Machine-learning estimates, not calculations

ML-estimated HSE06 run on c-In2O3, nearest-neighbour configuration of the Sn_In substitutional defect and Hf occupying one In site finished: binding energy for all-neutral constituents = -0.34 eV
ML-HSE06 run on wurtzite GaN (P63mc), zirconium atom occupying a gallium site beside a Hf_Ga substitution finished: binding energy associated with Hf_Ga(+1) + Zr_Ga(+1) + e⁻ → Hf_Ga–Zr_Ga(+1) = -0.19 eV